## HgPtSc (P-62m)
ML-DFT (r2SCAN) results
E_f: -0.83 eV atom⁻¹

## In0.6875Al0.3125As/Al0.75Ga0.25As0.4375Sb0.5625 on AlAs0.3125Sb0.6875(001)
ML-HSE06 with spin–orbit coupling results
remark: this method failed a lab check
conduction band step from In0.6875Al0.3125As to Al0.75Ga0.25As0.4375Sb0.5625: 0.79 eV

## PdSi2O5 (C2/c)
ML-HSE06+D3 results
estimated band gap E_g: 3.50 eV

## BeAl2Se4 (Fd-3m), Zn on Be's site
an ML model of the study of a defect (r²SCAN+rVV10, against HSE06's band edges) results
remark: further charges may be stable
defect formation enthalpy at mid-gap E_F under the growth conditions most favourable to the defect: 0.00 eV

## Co3GaTb3Si3 (R3m)
ML-r²SCAN, from the Fermi surface results
direction-averaged plasma frequency: 2.37 eV

## Ti2Se3 (P2_1/m), neutral titanium monovacancy, Ti-rich
ML-DFT (r2SCAN) results
ΔE_f: 2.35 eV

## amorphous SiO2/HfO2 with an oxide layer of 75% Tc and 25% Mg
ML-DFT (r2SCAN) results
remark: a learned potential made the glass; this method failed a lab check; the HfO2 is largely crystalline
V_th shift: -0.256 V

## amorphous SiO2/HfO2 with an oxide layer of 50% Ba and 50% La
ML-DFT (r2SCAN) results
remark: a learned potential made the glass; this method failed a lab check; the HfO2 is largely crystalline
V_th shift: -1.063 V

## SiYOx glass (Si:Y = 78:22)
ML-hybrid DFT (HSE06) results
remark: a learned potential made the glass
estimated bandgap with tail states: 5.92 eV

## CrAuCuO5 (P2_1/m)
ML-r²SCAN+U results
E_f: -0.98 eV atom⁻¹

## amorphous SiO2/HfO2 with an oxide layer of 75% Pm and 25% Mo
ML-DFT (r2SCAN) results
remark: a learned potential made the glass; this method failed a lab check; the HfO2 is largely crystalline
V_th shift: -0.423 V

## Al-B-La-O-N glass (cation ratio Al:B:La = 50:42:8, N/(N+O) = 0.49)
ML-DFT (r2SCAN) results
remark: a learned potential made the glass
static dielectric constant: 9.4

## ZnAs2P2(111) (C2/c), from the bulk band edges
ML-hybrid DFT (HSE06) results
E_vac − E_VBM: 4.90 eV

## RbNaDy2O4 (P63mc), (20-21) surface, from the bulk band edges
ML-hybrid DFT (HSE06) results
remark: 4f levels left out
E_vac − E_VBM: 4.91 eV

## SrSn2Br6·5H2O (C2/c)
ML-r²SCAN+rVV10 results
E_f: -1.19 eV atom⁻¹

## H3PO3 (Pna21), O vacancy
ML-hybrid DFT (HSE06) results
remark: further charges may be stable
(+/0) CTL above the VBM: 2.49 eV

## PbSiSe2 (Pm)
ML-r²SCAN+rVV10 results
G: 20.2 GPa

## Ca4Ti3O10 (I4/mmm)
ML-r²SCAN+U results
estimated band gap E_g: 2.46 eV

## La4SbO16As3 (P-4m2)
ML-DFT (r2SCAN) results
G: 38.6 GPa

## CdF2(110) with a HfGe2(010) overlayer
ML-r²SCAN+rVV10 results
remark: this method failed a lab check
work of interfacial separation: 2.03 J/m²

## Ge–Sb–Se–S glass (12 at.% Ge, 7 at.% Sb, 75 at.% Se and 6 at.% S)
ML-r²SCAN+rVV10 results
remark: a learned potential made the glass
formation energy relative to the pure elements: -0.06 eV atom⁻¹

## Y8P3S4 (R-3m), (0001) surface
ML-DFT (r2SCAN) results
vacuum work function: 3.97 eV

## BaSb2O6 (Fddd), (151) surface, from the bulk band edges
ML-hybrid DFT (HSE06) results
E_vac − E_VBM: 8.15 eV

## amorphous Si68Co18Al14 oxide
ML-r²SCAN+rVV10 results
remark: a learned potential made the glass
tensile modulus: 69 GPa

## Al3NpRb4Se4S2 (Ama2)
ML-r²SCAN+rVV10 results
remark: without LO-TO splitting
highest optical phonon frequency at Γ: 466 cm^-1

## PbHfO3/BaSnO3 grown on Sr0.5Pb0.5SnO3(001)
an ML model of a dielectric-dependent hybrid with spin–orbit coupling results
remark: this method failed a lab check
conduction band step from PbHfO3 to BaSnO3: -1.41 eV

## InCuPtPd (F-43m)
ML-DFT (r2SCAN) results
Drude plasma energy ħΩ_p: 7.21 eV

## Ca2Ag4Ge2SeS7 (I-42m)
ML-G0W0 with spin-orbit coupling results
estimated band gap E_g: 1.85 eV

## Ba0.5Sr0.5TiO3/YSc0.5In0.5O3 grown on GdScO3(001)
an ML model of a dielectric-dependent hybrid with spin–orbit coupling results
remark: this method failed a lab check
conduction band step from Ba0.5Sr0.5TiO3 to YSc0.5In0.5O3: 2.82 eV

## amorphous Ga39As31Sn30 oxide
ML-DFT (r2SCAN) results
remark: a learned potential made the glass
static dielectric constant: 11.4

## BaZr/amorphous ZrO2
ML-DFT (r2SCAN) results
remark: a learned potential made the glass
rigid work of separation: 2.87 J/m²

## Ba2GeSi3O10 (P-3c1)
ML-r²SCAN+rVV10 results
m_e*: 0.49 m₀